Estimated by a model fitted to DFT

[ML-HSE06] wurtzite BeO, calcium replacing a beryllium atom paired with silicon on the oxygen site: charge-conserving binding energy for Ca_Be(0) + Si_O(+1) → Ca_Be–Si_O(+1) = 1.94 eV
[ML-estimated HSE06] anatase TiO2 (I41/amd), nearest-neighbor pair of a C_i interstitial and Sc in place of one Ti atom: binding energy with pair and constituents neutral = 3.02 eV
[estimated HSE06] monoclinic ZrO2, Mg on Zr's site next to Y on Zr's site (remark: shallow levels aren't counted): 0/-1 level relative to the VBM = 0.99 eV
[ML-predicted HSE06] InGaZnO4, interstitially diffusing Ti in charge state +3, ordered crystalline: activation energy for migration = 1.36 eV
[estimated HSE06] α-Al2O3, yttrium replacing an aluminum atom beside selenium replacing an oxygen atom: binding energy for Se_O(+3) + Y_Al(+1) → Se_O–Y_Al(+4) = 0.77 eV
[surrogate HSE06] wurtzite GaN (P63mc), nearest-neighbor pair of P on the N site and Hf on the Ga site: complex binding energy with E_F at the conduction band's bottom = -0.22 eV
[estimated HSE06] polar orthorhombic HfO2, Ba on Hf's site next to interstitial Be: charge-neutral pair binding energy = 6.85 eV
[ML-predicted HSE06] rock-salt MgO, sulfur atom occupying an oxygen site beside potassium on the magnesium site: binding energy associated with K_Mg(0) + S_O(+1) → K_Mg–S_O(+1) = 1.67 eV
[estimated HSE06] ZnSe (F-43m), Sn migration by the interstitial mechanism, zinc-blende, charge 0: migration barrier = 0.69 eV
[estimated HSE06] c-Si, interstitial Cu and a single Sb atom replacing Si on neighbouring sites: binding energy of the pair in charge state +2 = -0.4 eV
[ML-predicted HSE06] 2H-AlN, Si on the N site next to a V_N vacancy: E_B (neutral) = 2.97 eV
[surrogate HSE06] bulk 2H-WS2, gallium at a sulfur site next to a fluorine atom at an interstitial site: neutral complex dissociation energy = 1.24 eV
[ML-HSE06] SiC (F-43m), migration of interstitial P, 3C, charge -1: long-range migration barrier = 1.64 eV
[estimated HSE06] zinc-blende GaAs (F-43m), substitutional Cu on the Ga sublattice beside Al in place of one Ga atom: equilibrium binding energy at the valence band's top = 0 eV
[ML-estimated HSE06] antiferrodistortive SrTiO3, W_Sr substitutional defect paired with Na on the Sr sublattice at nearest-neighbour distance (remark: shallow levels aren't counted): distance of the 0/-1 level below the conduction band = 0.02 eV
[estimated HSE06] rutile SnO2 (P42/mnm), As on O's site next to W on Sn's site (remark: shallow levels aren't counted): ε(+5/+3) referenced to the valence band edge = 0.77 eV